These calculated values have been blurred a little, so none is exact.

In the case of Hg in Cu at 650 K, the segregation energy at the deepest site from approximate r²SCAN is about -0.82 eV.
The approximate r²SCAN value of the segregation energy at the deepest site for copper containing dissolved iridium at 750 kelvin is 0.04 eV.
The table lists the approximate r²SCAN segregation energy at the deepest site for aluminum containing dissolved rhenium at 550 kelvin as about -0.35 eV.
Entry for Cu dissolved in Co (hcp) at 600 K: approximate r²SCAN segregation energy at the deepest site = -0.23 eV.
Q: What is the approximate r²SCAN segregation energy at the deepest site for O in W at 700 K? A: about -3.54 eV.
Applied to Y in Ru at 700 K, approximate r²SCAN gives the segregation energy at the deepest site as -1.90 eV.
In the case of aluminum containing dissolved scandium at 600 kelvin, the segregation energy at the deepest site from approximate r²SCAN is about -0.6 eV.
The value we adopt for the approximate r²SCAN segregation energy at the deepest site of silver containing dissolved titanium at 450 kelvin is -0.09 eV.
[approximate r²SCAN] The segregation energy at the deepest site for copper containing dissolved boron at 500 kelvin is -1.75 eV.
The approximate r²SCAN segregation energy at the deepest site for silver containing dissolved aluminum at 450 kelvin is -0.18 eV.
